Estimates for ideal, clean interfaces

When a CsCl-type LiTl(100)/rhombohedral Al2O3(0001) junction is calculated with estimated r²SCAN+rVV10 (remark: this method failed a lab check: work of separation), the ideal work of separation (W_sep) is 1.98 J m⁻².

When a CsCl-type NdZn(110)/γ′-Cu3Al(100) junction is calculated with estimated r²SCAN+rVV10, the ideal work of separation (W_sep) is 2.48 J m⁻².

When a hexagonal AlB2(0001)/rhombohedral Pd20Te7(11-20) junction is calculated with estimated r²SCAN+rVV10, the ideal work of separation (W_sep) is 3.49 J m⁻².

When an orthorhombic MgSiN2(010)/hexagonal AlN(10-10) junction is calculated with estimated r²SCAN+rVV10, the ideal work of separation (W_sep) is 1.96 J m⁻².

We ran estimated r²SCAN+rVV10 on a hexagonal LaCu2(0001)/cubic TiIr3(110) junction and found that its ideal work of separation (W_sep) is 4.28 J m⁻².

We ran estimated r²SCAN+rVV10 on a hexagonal AuSn(0001)/hexagonal Mg(0001) junction and found that its ideal work of separation (W_sep) is 2.2 J m⁻².

When a monoclinic Nb2Se3(10-1)/cubic V3Sb(110) junction is calculated with estimated r²SCAN+rVV10, the ideal work of separation (W_sep) is 2.94 J m⁻².

When a cubic FeNi3(111)/cubic LaB6(111) junction is calculated with estimated r²SCAN+rVV10, the ideal work of separation (W_sep) is 2.87 J m⁻².

We ran estimated r²SCAN+rVV10 on an orthorhombic AgCuS(010)/cubic CdTe(110) junction and found that its ideal work of separation (W_sep) is 0.58 J m⁻².

When Pmmn RuB2(001) on Fm-3m Li2O(111) is calculated with estimated r²SCAN+rVV10 (remark: this method failed a lab check: work of separation), the ideal work of separation (W_sep) is 1.52 J m⁻².

We ran estimated r²SCAN+rVV10 on a trigonal Sm2O2S(0001)/paraelectric BaAl2O4(0001) junction and found that its ideal work of separation (W_sep) is 1.58 J m⁻².

We ran estimated r²SCAN+rVV10 on a tetragonal ZrH2(101)/ferroelectric orthorhombic ZrO2(100) junction (remark: this method failed a lab check: work of separation) and found that its ideal work of separation (W_sep) is 1.56 J m⁻².

When Fm-3m KI(100) on P63/mmc GaSe(0001) is calculated with estimated r²SCAN+rVV10, the ideal work of separation (W_sep) is 0.18 J m⁻².

We ran estimated r²SCAN+rVV10 on a β-ThCl4(101)/hexagonal CdS(11-20) junction and found that its ideal work of separation (W_sep) is 0.23 J m⁻².

When a trigonal Ni2In3(0001)/cubic Nb3Sn(100) junction is calculated with estimated r²SCAN+rVV10, the ideal work of separation (W_sep) is 2.86 J m⁻².

We ran estimated r²SCAN+rVV10 on a cubic ScAs(100)/tetragonal LaCuOSe(101) junction (remark: this method failed a lab check: work of separation) and found that its ideal work of separation (W_sep) is 1.29 J m⁻².

When Pnnm NiSb2(110) on Fd-3m Ge(100) is calculated with estimated r²SCAN+rVV10 (remark: this method failed a lab check: work of separation), the ideal work of separation (W_sep) is 2.52 J m⁻².

When a cubic TiW(100) [bcc (100)]/hexagonal WN(10-10) junction is calculated with estimated r²SCAN+rVV10, the ideal work of separation (W_sep) is 3.85 J m⁻².

We ran estimated r²SCAN+rVV10 on an orthorhombic RuB2(001)/1T'-MoTe2(001) junction and found that its ideal work of separation (W_sep) is 1.55 J m⁻².

We ran estimated r²SCAN+rVV10 on a rhombohedral NaHoS2(10-14)/orthorhombic SrBi2Ta2O9(100) junction and found that its ideal work of separation (W_sep) is 1.08 J m⁻².

We ran estimated r²SCAN+rVV10 on a hcp Tl(0001)/orthorhombic GdAlO3(110) junction (remark: this method failed a lab check: work of separation) and found that its ideal work of separation (W_sep) is 0.4 J m⁻².

We ran estimated r²SCAN+rVV10 on a tetragonal Ir3Si(110)/hexagonal NiSb(10-10) junction and found that its ideal work of separation (W_sep) is 3.12 J m⁻².

We ran estimated r²SCAN+rVV10 on a cubic NbRuSb(100)/rhombohedral RbLaS2(10-14) junction and found that its ideal work of separation (W_sep) is 1.3 J m⁻².

We ran estimated r²SCAN+rVV10 on a WC-type ZrTe(10-10)/hexagonal KSnAs(10-10) junction (remark: this method failed a lab check: work of separation) and found that its ideal work of separation (W_sep) is 0.49 J m⁻².

When I4/mmm Y2BiO2(101) on I-42d CuBSe2(110) is calculated with estimated r²SCAN+rVV10 (remark: this method failed a lab check: work of separation), the ideal work of separation (W_sep) is 0.74 J m⁻².

When Fd-3m ScNi2(110) on Fm-3m Rh2P(110) is calculated with estimated r²SCAN+rVV10, the ideal work of separation (W_sep) is 4.13 J m⁻².

We ran estimated r²SCAN+rVV10 on a L21 Co2MnAl(100)/sulvanite-type Cu3VSe4(100) junction (remark: this method failed a lab check: work of separation) and found that its ideal work of separation (W_sep) is 1.92 J m⁻².

We ran estimated r²SCAN+rVV10 on a rhombohedral RbTmO2(10-14)/rhombohedral BiI3(01-12) junction and found that its ideal work of separation (W_sep) is 0.5 J m⁻².

When the interface between Al(001) and WB(112) is calculated with estimated r²SCAN+rVV10 (remark: this method has passed no lab check, and failed one on pairs that react), the separation work is 3.02 J m⁻².

When P63/mmc Ho(10-11) on Pmc21 AlInN2(110) [wurtzite (10-10)] is calculated with estimated r²SCAN+rVV10 (remark: this method failed a lab check: work of separation), the ideal work of separation (W_sep) is 2.97 J m⁻².

We ran estimated r²SCAN+rVV10 on a bcc V(100)/413 MAX phase AlTi4N3(0001) junction and found that its ideal work of separation (W_sep) is 4.11 J m⁻².

When I4/mmm MoSi2(101) on I4/mmm K2HgO2(001) is calculated with estimated r²SCAN+rVV10 (remark: this method failed a lab check: work of separation), the ideal work of separation (W_sep) is 0.72 J m⁻².